Pm-3m Ca3BiN(110) on Cmc21 Bi2SiO5(100) was studied in ML-r²SCAN+rVV10, where its interface dipole equals -2.62 eV.
Pt5Ni12Zn3Al4Ca2 (P6_3/mmc) was studied in ML-r2SCAN, where its imaginary dielectric function ε2 (interband only) at 5 eV equals 6.02.